These calculated values have been blurred a little, so none is exact.

For GaP on Si(001) with Sb incorporated on Si sites at the interface (0.84×10¹⁴ cm⁻²), the approximate r2SCAN dopant segregation energy (interface minus Si bulk) is 0.1 eV.
For reference, the approximate r2SCAN segregation energy from bulk Si0.5Ge0.5 for interfacial Cu_i in Si0.5Ge0.5/Si(110) (1.19×10¹⁴ cm⁻²) (remark: the alloy is an ordered stand-in) is -0.2 eV.
At the approximate HSE06 level, the segregation energy from bulk Si0.75Ge0.25 for As in place of Ge or Si at the interface of Si on Si0.75Ge0.25(001) (1.66×10¹⁴ per cm²) (remark: the alloy is an ordered stand-in) is about -0.04 eV.
The predicted segregation energy from bulk In0.25Ga0.75As for F as an interstitial at the interface of In0.25Ga0.75As on GaAs(001) (1.56×10¹⁴ per cm²), using approximate r2SCAN, is about 0.02 eV.
